ML-r²SCAN predicts that a-SiO₂/(Ce,Hg)O_x/a-HfO₂ (Ce:Hg = 50:50 in the interlayer) (remark: a learned potential made the glass; this method failed a lab check; the HfO2 is largely crystalline) has a change in threshold voltage of -0.596 V.
ML-r2SCAN+rVV10 gives anti-CdI2-type Ta₂C (011̄1) with a Tl (0001) overlayer (remark: this method failed a lab check) a reversible work per unit area to separate the interface into two free surfaces of 1.67 J m⁻².
ML-r2SCAN with HSE06 band edges gives In incorporated on the Sn sublattice (InSn) in SnCd₂GeP₄ (I4̄, no. 82) (growth conditions giving the lowest defect formation energy) (remark: further charges may be stable) a formation energy ΔE_f with the Fermi level at the center of the bandgap of 0.27 eV.
ML-r2SCAN+rVV10 with HSE06 band edges predicts that a Sb antisite on the As site (SbAs) in ordered AlSb₀.₅As₀.₅ (I4̄2d, no. 122) (growth conditions giving the lowest defect formation energy) (remark: further charges may be stable) has a formation energy ΔE_f with the Fermi level at the center of the bandgap of 0.04 eV.
ML-r2SCAN+rVV10 predicts that C₈H₈N₂Br₂ (C2/m, no. 12) has a K_0 of 12.4 GPa.
ML-r²SCAN predicts that a (202̄5)-oriented surface of mercury platinum oxide (Hg₂Pt₃O₈) (R3̄m, no. 166) (from the bulk band edges) has an E_vac − E_VBM of 6.18 eV.
ML-r²SCAN predicts that a (221)-oriented surface of intermetallic Hf₆Cr₁₆Fe₃Ir₂ (P4/mbm, no. 127) has a workfunction of 3.97 eV.
ML-r2SCAN+U and HSE06 gives In₂V₅Sb₃O₁₅ (P3m1, no. 156) an optical dielectric constant of 5.15.
ML-r2SCAN+rVV10 with HSE06 band edges gives the Fm3̄m CaF₂ (111)/Pnnm In₄Se₃ (100) heterojunction a band offset VBM(CaF₂) − VBM(In₄Se₃) of -5.20 eV.
ML-HSE predicts that K₂Ge₂Se₃ (C2/m, no. 12) has a predicted bandgap energy of 1.37 eV.
ML-r²SCAN gives a (010)-oriented surface of magnesium zinc oxide (Mg₄Zn₃O₇) (Cmmm, no. 65) (from the bulk band edges) an E_vac − E_VBM of 5.09 eV.
ML-r²SCAN gives a-CoTaNbC (atomic ratio Co:Ta:Nb:C = 36:25:23:16) (remark: a learned potential made the glass; the modulus is about 15% above a fully relaxed glass's) a tensile modulus of 170 GPa.
ML-r2SCAN+rVV10 with HSE06 band edges predicts that the Fm3̄m BaTe (100)/F4̄3m AlP (100) heterojunction, fit 2 has a band offset VBM(BaTe) − VBM(AlP) of 0.03 eV.
ML-r2SCAN with HSE06 band edges predicts that the O self-interstitial (Oᵢ) in platinum scandium indium oxide (Pt₄Sc₃InO₁₄) (Cm, no. 8) (remark: further charges may be stable) has a (+1/0) level relative to the valence band maximum of 0.65 eV.
ML-r²SCAN predicts that an YC₂ contact on ZnS (110) has an interfacial energy per unit area (γ_int) of -0.92 J m⁻².
ML-r2SCAN+rVV10 gives a Fm3̄m RbI (110)/Fm3̄m PbSe (110) stack (remark: this method failed a lab check) a work per unit area to separate the interface into two free surfaces of 0.37 J m⁻².
ML-r²SCAN gives a neutral vanadium monovacancy (v_V) in BiVO₄ (BVO) (Pnna, no. 52) (V-rich conditions) an E_f of 12.24 eV.
ML-r2SCAN+rVV10 predicts that bismuth scandium sulfide (BiScS₃) (Pnma, no. 62) has a K_0 of 50.1 GPa.
ML-r2SCAN+rVV10 gives gallium niobium chromium oxide (GaNbCrO₇) (Pna2₁, no. 33) a formation energy from the elements of -2.23 eV atom⁻¹.
ML-r²SCAN gives V₂Te₃P₂Ir₃O₂₂ (Amm2, no. 38) (remark: without LO-TO splitting) an ω_max(Γ) of 1075 cm-1.
ML-r²SCAN predicts that a Cd₂Si contact on diamond (100) has an interfacial energy per unit area (γ_int) of 4.10 J m⁻².
ML-r²SCAN gives bismuth cadmium telluride (Bi₄CdTe₇) (P3̄m1, no. 164) a CBM effective mass of 0.247 mₑ.
ML-HSE gives calcium magnesium ruthenium oxide (Ca₇MgRu₁₆O₄₈) (P31m, no. 157) a predicted bandgap energy of 1.88 eV.
ML-HSE06 + spin-orbit coupling gives In0.0625Ga0.9375N/GaN on GaN(0001) (remark: this method failed a lab check) a band offset VBM(In₀.₀₆₂₅Ga₀.₉₃₇₅N) − VBM(GaN) of 0.08 eV.
ML-r²SCAN gives a-SiO₂/(Ta,Mg)O_x/a-HfO₂ (Ta:Mg = 75:25 in the interlayer) (remark: a learned potential made the glass; this method failed a lab check; the HfO2 is largely crystalline) a change in threshold voltage of -0.155 V.
ML-HSE predicts that Ga₂MnOSe₃ (P1, no. 1) has a predicted bandgap energy of 2.41 eV.
an ML model of a dielectric-dependent hybrid + spin-orbit coupling predicts that the β-(InₓGa₁₋ₓ)₂O₃ (x = 0.125)/β-(AlₓGa₁₋ₓ)₂O₃ (x = 0.375) interface, (001) orientation, at the in-plane lattice constant of β-AlInO₃ (remark: this method failed a lab check) has a band offset CBM(β-Al₀.₇₅Ga₁.₂₅O₃) − CBM(β-In₀.₂₅Ga₁.₇₅O₃) of 0.69 eV.
ML-r²SCAN gives the largely disordered Tl₃Ni–a-HfO₂ interface (remark: a learned potential made the glass) a rigid work of separation of 0.43 J m⁻².
ML-HSE06 + spin-orbit coupling gives the In₀.₆₂₅Al₀.₃₇₅As₀.₄₃₇₅P₀.₅₆₂₅/InₓAl₁₋ₓP (x = 0.5) interface, (001) orientation, at the in-plane lattice constant of In₀.₈₇₅Al₀.₁₂₅P (remark: this method failed a lab check) a band offset VBM(In₀.₆₂₅Al₀.₃₇₅As₀.₄₃₇₅P₀.₅₆₂₅) − VBM(In₀.₅Al₀.₅P) of 0.18 eV.
ML-r2SCAN+rVV10 predicts that cesium zinc indium telluride (CsZn₂InTe₄) (I4̄2m, no. 121) has an isotope-pure κ_ph at T = 300 K, averaged over directions (BTE, r2SCAN) of 1.65 W m⁻¹ K⁻¹.
ML-r²SCAN gives a (023̄)-oriented surface of CaGeO₄ (P1, no. 1) (from the bulk band edges) an E_vac − E_VBM of 6.43 eV.
ML-r2SCAN+rVV10 gives 2L-GeS (remark: this method failed a lab check) an energy per unit area required to separate the layers of 0.461 J m⁻².